Surrogate-model predictions for known or invented materials (not simulated directly)

We ran ML-r²SCAN on a neutral Rb vacancy in Rb6C10O23 (space group Amm2) (Rb-rich) and found that its E_f is 5.3 eV.
We ran ML-r²SCAN on a neutral Cd-site vacancy in Y₃CdCoGe₄ (space group P4/mbm) (at the Cd-rich extreme) and found that its E_f is 1.0 eV.